Formula & Space group & Functional & Young modulus [GPa] \\
\hline
Ca4Tl3 & I4/mmm, No. 139 & ML-r2SCAN & 47.4 \\
Nb2InN & P-3m1, No. 164 & ML-r2SCAN & 184 \\
CuTa & C2/m & ML-r²SCAN+rVV10 & 166 \\
W2Nb2O11 & P21/m, No. 11 & ML-r²SCAN+U & 116 \\